Approximate values from a learned model for possibly hypothetical materials (not first-principles results).

Na2Zr6Ta3Hf6O6 (space group C2/m) was studied in ML-r2SCAN, where its estimated energy gap equals 0.00 eV. Ru2Ga3 (space group I4/mmm) was studied in ML-r2SCAN, where its estimated energy gap equals 0.00 eV. Zr4Co2CuRe3 (space group Pmmn) was studied in ML-r2SCAN, where its estimated energy gap equals 0.00 eV. SrIrZn11 (space group C2/m) was studied in ML-r2SCAN, where its estimated energy gap equals 0.00 eV. Sc7Se6S (space group R-3) was studied in ML-PBEsol, where its estimated energy gap equals 0.00 eV. Within ML-rev-vdW-DF2, InS2 (space group R3m) is found to have an estimated energy gap of 0.00 eV. ClCr4Te8 (space group F-43m) was studied in ML-r2SCAN, where its estimated energy gap equals 0.00 eV. Cs2LaAcS4 (space group P2/m) was studied in ML-r²SCAN+rVV10, where its estimated energy gap equals 2.69 eV.